Estimates for ideal, clean interfaces

Calculations on the Co2FeAl(110)/cubic Pr2O3(110) interface with surrogate r²SCAN+rVV10 (remark: this method failed a lab check: work of separation) yield a work of separation W_sep of 1.7 J/m².
Calculations on the Cu3Ge(001)/hexagonal NbN(10-11) interface with surrogate r²SCAN+rVV10 yield a work of separation W_sep of 3 J/m².
Calculations on P63/mmc TlInS2(0001) on P4/nmm CaHBr(001) with surrogate r²SCAN+rVV10 yield a work of separation W_sep of 0.2 J/m².
Calculations on the Y2C(10-14)/K2PtS2(001) interface with surrogate r²SCAN+rVV10 (remark: this method failed a lab check: work of separation) yield a work of separation W_sep of 0.8 J/m².